Neural-network predictions for known or invented materials (not calculations).

amorphous Ga77Ti23 oxynitride with 28% N / ML-hybrid DFT (HSE06) (remark: a learned potential made the glass) / predicted gap with tail states 3.32 eV
amorphous (Sc2O3)0.52(Al2O3)0.48 / ML-hybrid DFT (HSE06) (remark: a learned potential made the glass) / predicted gap with tail states 5.22 eV
a-Si25.6Ti5.4Y4.7Mg3.1O39.2N22 / ML-hybrid DFT (HSE06) (remark: a learned potential made the glass) / predicted gap with tail states 3.29 eV
amorphous Sb7Si4S89 / ML-hybrid DFT (HSE06) (remark: a learned potential made the glass) / predicted gap without tail states 2.84 eV
amorphous Sb60Sr31Mg9 oxide / ML-hybrid DFT (HSE06) (remark: a learned potential made the glass) / predicted gap with tail states 3.93 eV
amorphous (SiO2)0.72(TiO2)0.28 / ML-hybrid DFT (HSE06) (remark: a learned potential made the glass) / predicted gap with tail states 4.89 eV
amorphous Si17Ge10S47Se26 / ML-hybrid DFT (HSE06) (remark: a learned potential made the glass) / predicted gap without tail states 3.01 eV
amorphous (Ta2O5)0.306(SiO2)0.531(TiO2)0.109(Al2O3)0.054 / ML-DFT (r2SCAN) (remark: a learned potential made the glass) / predicted gap with tail states 3.52 eV